Compound & Symmetry & Method & Universal anisotropy index \\
\hline
orthorhombic InTaSe$_{4}$ & No. 72 & ML-r²SCAN+rVV10 & 5.4 \\
BaV2SiO8 & C2/m & ML-r2SCAN meta-GGA & 1.28 \\
tetragonal La$_{2}$Zr$_{2}$Ag & No. 139 & ML-r2SCAN meta-GGA & 0.66 \\
tetragonal Sr$_{2}$Pt$_{7}$AlZn$_{3}$ & No. 119 & ML-r2SCAN meta-GGA & 0.198 \\